Task: estimate the ML-r2SCAN meta-GGA result for crystalline W3Ta/amorphous Al2O3, with 2 interfacial O atoms per nm² (remark: a learned potential made the glass; this method failed a lab check).
Answer: WF_eff 4.25 eV

Task: estimate the ML-r2SCAN meta-GGA result for Tc3Pt on amorphous Al2O3 (remark: a learned potential made the glass; this method failed a lab check).
Answer: WF_eff 4.53 eV

Task: estimate the ML-r2SCAN meta-GGA result for Al3Rh on amorphous HfO2 (remark: a learned potential made the glass; this method failed a lab check).
Answer: WF_eff 3.46 eV

Task: estimate the ML-r2SCAN meta-GGA result for crystalline AlTc on amorphous HfO2 with 2 O/nm² between them (remark: a learned potential made the glass; this method failed a lab check).
Answer: WF_eff 4.24 eV

Task: estimate the ML-r2SCAN meta-GGA result for ScLu/amorphous HfSiO4 (remark: a learned potential made the glass; this method failed a lab check).
Answer: WF_eff 3.70 eV

Task: estimate the ML-r2SCAN meta-GGA result for largely disordered Al3Hf/amorphous HfO2, with 2 interfacial O atoms per nm² (remark: a learned potential made the glass; this method failed a lab check).
Answer: WF_eff 3.59 eV

Q: What does ML-r2SCAN meta-GGA give for crystalline NiMo/amorphous Al2O3, with 4.5 interfacial O atoms per nm² (remark: a learned potential made the glass; this method failed a lab check)?
A: The WF_eff is 4.84 eV.

Q: What does ML-r2SCAN meta-GGA give for crystalline Nb3MoN4/amorphous HfSiO4 (remark: a learned potential made the glass; this method failed a lab check)?
A: The WF_eff is 4.04 eV.

Task: estimate the ML-r2SCAN meta-GGA result for crystalline BeCr/amorphous ZrO2, with 2 interfacial O atoms per nm² (remark: a learned potential made the glass; this method failed a lab check).
Answer: WF_eff 3.96 eV

Q: What does ML-r2SCAN meta-GGA give for Re/amorphous HfO2 (remark: a learned potential made the glass; this method failed a lab check)?
A: The WF_eff is 4.14 eV.

Task: estimate the ML-r2SCAN meta-GGA result for crystalline Si3Ti/amorphous Al2O3, with 4.5 interfacial O atoms per nm² (remark: a learned potential made the glass; this method failed a lab check).
Answer: WF_eff 4.06 eV

Q: What does ML-r2SCAN meta-GGA give for VZr/amorphous HfO2 (remark: a learned potential made the glass; this method failed a lab check)?
A: The WF_eff is 3.53 eV.

Task: estimate the ML-r2SCAN meta-GGA result for Cu3Ru/amorphous Al2O3 (remark: a learned potential made the glass; this method failed a lab check).
Answer: WF_eff 4.15 eV

Q: What does ML-r2SCAN meta-GGA give for TaY/amorphous SiO2 (remark: a learned potential made the glass; this method failed a lab check)?
A: The WF_eff is 3.17 eV.

Task: estimate the ML-r2SCAN meta-GGA result for LaZr on amorphous HfO2 (remark: a learned potential made the glass; this method failed a lab check).
Answer: WF_eff 3.31 eV

Q: What does ML-r2SCAN meta-GGA give for IrTl/amorphous HfO2 (remark: a learned potential made the glass; this method failed a lab check)?
A: The WF_eff is 4.04 eV.

Task: estimate the ML-r2SCAN meta-GGA result for LuW/amorphous HfSiO4 (remark: a learned potential made the glass; this method failed a lab check).
Answer: WF_eff 3.74 eV

Q: What does ML-r2SCAN meta-GGA give for crystalline AgTi on amorphous Al2O3 with 2 O/nm² between them (remark: a learned potential made the glass; this method failed a lab check)?
A: The WF_eff is 3.86 eV.

Task: estimate the ML-r2SCAN meta-GGA result for BiW on amorphous ZrO2 (remark: a learned potential made the glass; this method failed a lab check).
Answer: WF_eff 4.29 eV

Q: What does ML-r2SCAN meta-GGA give for V/amorphous HfSiO4 (remark: a learned potential made the glass; this method failed a lab check)?
A: The WF_eff is 4.08 eV.

Task: estimate the ML-r2SCAN meta-GGA result for largely disordered CrZr/amorphous HfO2, with 7 interfacial O atoms per nm² (remark: a learned potential made the glass; this method failed a lab check).
Answer: WF_eff 3.60 eV

Q: What does ML-r2SCAN meta-GGA give for crystalline WTiC2/amorphous SiO2 (remark: a learned potential made the glass; this method failed a lab check)?
A: The WF_eff is 4.10 eV.

Q: What does ML-r2SCAN meta-GGA give for Fe3Bi on amorphous ZrO2 with 2 O/nm² between them (remark: a learned potential made the glass; this method failed a lab check)?
A: The WF_eff is 4.52 eV.

Task: estimate the ML-r2SCAN meta-GGA result for largely disordered IrLu on amorphous HfO2 with 7 O/nm² between them (remark: a learned potential made the glass; this method failed a lab check).
Answer: WF_eff 3.95 eV